Neural-network predictions for materials that may not exist.

Formula & Symmetry & Functional & Formation enthalpy with spin-orbit coupling [eV per atom] \\
\hline
Ga$_4$Hg$_7$Rh$_{19}$Au$_8$ & Fm-3m, cubic & ML-DFT-r2SCAN & -0.07 \\
MnAu$_2$Ag & Fm-3m, cubic & ML-DFT-r2SCAN & -0.15 \\
SrCaMg$_{11}$ & Cmce, orthorhombic & ML-DFT-r2SCAN & -0.08 \\
Pt$_9$CuSb$_2$ & P4/mmm, tetragonal & ML-DFT-r2SCAN & -0.14 \\
CuTi$_2$BiC & P4/mmm, tetragonal & ML-DFT-r2SCAN & -0.31 \\
Mg$_5$Ir$_3$O$_{12}$ & P-62m, hexagonal & ML-DFT-r2SCAN & -1.91 \\
Rh3BiTe & Pmc21 & ML-DFT-r2SCAN & -0.12 \\
RaFe$_2$(As$_2$O$_7$)$_2$ & P-1, triclinic & ML-r2SCAN+U & -1.72 \\
CaLa$_2$CoAs & P4/mmm, tetragonal & ML-r2SCAN+rVV10 & -0.59 \\
LaYSc5In7Pd2 & Pm & ML-DFT-r2SCAN & -0.68 \\
RbYGeS$_3$ & P2$_1$/m, monoclinic & ML-r2SCAN+rVV10 & -1.57 \\
LaNbAuGe$_2$ & P4/nmm, tetragonal & ML-DFT-r2SCAN & -0.66 \\
Sr$_2$YIr$_4$Ge$_3$ & P-4m2, tetragonal & ML-DFT-r2SCAN & -0.69 \\
YScPdPt & Amm2, orthorhombic & ML-DFT-r2SCAN & -1.09 \\
YCuSnSeS$_2$ & Cmcm, orthorhombic & ML-DFT-r2SCAN & -1.13 \\
Ni$_3$V(PO$_4$)$_4$ & Pm, monoclinic & ML-r2SCAN+U & -2.08 \\